ML estimates for materials that may not exist (not simulated directly):

Compound  Space group  Theory  I_IR of the strongest band [km/mol]
H7 Na3 Ru1  #136  ML-r2SCAN  2682